Output of a DFT surrogate for possibly hypothetical materials

crystal	method	result
YPt₂(111)/V₆Si₅(110) stack, fit 4	ML-r²SCAN+rVV10	work function of YPt₂ minus that of V₆Si₅ -0.61 eV
Ag₃Sn(001)/MoN(101̄0) stack	ML-r²SCAN+rVV10	work function of Ag₃Sn minus that of MoN 0.06 eV
CuSe₂(010)/Co₂FeAl(111) stack, fit 4	ML-r²SCAN+rVV10	work function of CuSe₂ minus that of Co₂FeAl 1.19 eV
TaP(001)/Ru(0001) stack	ML-r²SCAN+rVV10	work function of TaP minus that of Ru -0.58 eV
Cr(100)/ScPt₃(100) stack, fit 2	ML-r²SCAN+rVV10	work function of Cr minus that of ScPt₃ -1.43 eV
MgPd(111)/WC(101̄1) stack, fit 2	ML-r²SCAN+rVV10	work function of MgPd minus that of WC 0.08 eV
NiSb(101̄0)/VTc(111) stack	ML-r²SCAN+rVV10	work function of NiSb minus that of VTc 0.63 eV
TaMoN(001)/TiAl(110) stack	ML-r²SCAN+rVV10	work function of TaMoN minus that of TiAl -1.40 eV
I4/mmm Hf3Te2(001) on I41/amd Sn(101), fit 4	ML-r²SCAN+rVV10	work function of Hf₃Te₂ minus that of Sn -0.06 eV
I41/amd Sn(100) on Pm-3m HfIr3(111), fit 3	ML-r²SCAN+rVV10	work function of Sn minus that of HfIr₃ -0.82 eV
W₂C(010)/Pt₆Si₅(001) stack	ML-r²SCAN+rVV10	work function of W₂C minus that of Pt₆Si₅ -0.49 eV
NbO(100)/ZrTe(101̄0) stack, fit 2	ML-r²SCAN+rVV10	work function of NbO minus that of ZrTe -1.45 eV
RhTe(101̄0)/ScAs(100) stack	ML-r²SCAN+rVV10	work function of RhTe minus that of ScAs 0.48 eV
Ag₂F(011̄1)/TiN(100) stack	ML-r²SCAN+rVV10	work function of Ag₂F minus that of TiN 1.87 eV
Ta₃Al₂C(110)/V₃Si(110) stack	ML-r²SCAN+rVV10	work function of Ta₃Al₂C minus that of V₃Si 0.28 eV
Ta₂C(0001)/α-W(100) stack	ML-r²SCAN+rVV10	work function of Ta₂C minus that of W 0.64 eV